Within ML-DFT-PBEsol, V2Sc2CaN5 (I4/mmm, No. 139) is found to have a compression modulus of 210 GPa. Ba7Mg5At3Rh2O30 (C2/c) was studied in ML-DFT-r2SCAN, where its m_h equals 8.6 mₑ. C on Te's site in HgCd7Te8 (F-43m) (in the growth that favours it most) was studied in ML-r2SCAN+rVV10 with HSE06 band edges (remark: further charges may be stable), where its E_form (E_F at midgap) equals 5.03 eV. Sc-Y-O-N glass (cation ratio Sc:Y = 78:22, N/(N+O) = 0.22) was studied in ML-DFT-r2SCAN (remark: a learned potential made the glass), where its formation energy equals -2.97 eV per atom.